formula & symmetry & method & remark & result \\
\hline
monolayer MoSi2N4 on TaC(100) & - & ML-r2SCAN+rVV10 with HSE06 band edges & this method failed a lab check & Schottky barrier Φ_n 0.0 eV \\
β-Al1.5In0.25Ga0.25O3/β-In0.5Al0.5GaO3 heterostructure grown on β-Al0.5Ga1.5O3(−201) & - & an ML model of a dielectric-dependent hybrid + spin-orbit coupling & this method failed a lab check & CBM of the second layer relative to the first layer -0.9 eV \\
Ge2Se2SnTe & Cmc21, #36 & ML-r2SCAN+rVV10 & without LO-TO splitting & highest phonon wavenumber at q = 0 (without LO–TO splitting) 220 cm-1 \\
Ga0.5625In0.4375As/In0.0625Al0.875Ga0.0625As heterostructure grown on In0.25Ga0.75As(001) & - & ML-HSE06 + spin-orbit coupling & this method failed a lab check & VBM of the first layer relative to the second layer 0.5 eV \\